Machine-learning estimates for known or invented materials:

Formula  Method  Remark  Ideal work of separation (W_sep) [J m-2]
NbGe2(10-10) on top of InGaP2(100) [zincblende (110)]  ML-r2SCAN+rVV10  this method failed a lab check  1.6